Machine-learning estimates, not calculations

Calculations on the complex formed by substitutional beryllium on the indium site and substitutional fluorine on the oxygen site in c-In2O3 with ML-estimated DFT-HSE06 (remark: shallow levels aren't counted) yield a charge-state transition level (+/0) referenced to the VBM of 0.75 eV.

With surrogate DFT-HSE06, we obtain for the complex formed by substitutional hafnium on the magnesium site and an oxygen-site vacancy in MgO [Fm-3m, No. 225] a binding energy (positive means attraction) for neutral defects of 0.94 eV.

Calculations on the complex formed by a nitrogen-site vacancy and beryllium at an interstitial site in hexagonal GaN with ML-DFT-HSE06 yield a binding energy (positive means attraction) for V_N′ + Be_i^•• ⇌ (V_N-Be_i)^• of 2.68 eV.

With estimated DFT-HSE06, we obtain for the complex formed by substitutional beryllium on the zinc site and substitutional rhenium on the zinc site in zinc-blende ZnS (remark: shallow levels aren't counted) a charge-state transition level (+/0) referenced to the VBM of 2.36 eV.